monolayer SnO on Au(110) | ML-r2SCAN+rVV10 with HSE06 band edges (remark: this method failed a lab check) | electron injection barrier: 1.60 eV
TiSe2/1L SnS2 | ML-r2SCAN+rVV10 with HSE06 band edges (remark: this method failed a lab check) | electron injection barrier: 0.51 eV
TiN (110)/1L GeS | ML-r2SCAN+rVV10 with HSE06 band edges (remark: this method failed a lab check) | electron injection barrier: 1.23 eV
Ag (110)/1L GaTe | ML-r2SCAN+rVV10 with HSE06 band edges (remark: this method failed a lab check) | electron injection barrier: 0.39 eV
Bi (0001)/1L SnS2 | ML-r2SCAN+rVV10 with HSE06 band edges (remark: this method failed a lab check) | electron injection barrier: 0.20 eV
Rh (100)/1L BiOI | ML-r2SCAN+rVV10 with HSE06 band edges (remark: this method failed a lab check) | electron injection barrier: -0.39 eV
Ni (111)/1L phosphorene | ML-r2SCAN+rVV10 with HSE06 band edges (remark: this method failed a lab check) | electron injection barrier: 0.57 eV
monolayer BiOBr on Pb(111) | ML-r2SCAN+rVV10 with HSE06 band edges (remark: this method failed a lab check) | electron injection barrier: -0.43 eV
IrTe2/1L GaS | ML-r2SCAN+rVV10 with HSE06 band edges (remark: this method failed a lab check) | electron injection barrier: 1.30 eV
monolayer ZrS3 on Sb(0001) | ML-r2SCAN+rVV10 with HSE06 band edges (remark: this method failed a lab check) | electron injection barrier: 0.13 eV
monolayer WSi2N4 on Ti2CCl2 | ML-r2SCAN+rVV10 with HSE06 band edges (remark: this method failed a lab check) | electron injection barrier: 2.00 eV
Pb (111)/1L antimonene | ML-r2SCAN+rVV10 with HSE06 band edges (remark: this method failed a lab check) | electron injection barrier: 0.64 eV
Cu3Au (111)/1L MoS2 | ML-r2SCAN+rVV10 with HSE06 band edges (remark: this method failed a lab check) | electron injection barrier: 0.50 eV
Ag (110)/1L PdSe2 | ML-r2SCAN+rVV10 with HSE06 band edges (remark: this method failed a lab check) | electron injection barrier: 0.69 eV
1T-TaS2/1L α-In2Se3 (tetrahedral In down) | ML-r2SCAN+rVV10 with HSE06 band edges (remark: this method failed a lab check) | electron injection barrier: 1.10 eV
graphite/1L ZrS3 | ML-r2SCAN+rVV10 with HSE06 band edges (remark: this method failed a lab check) | electron injection barrier: 0.16 eV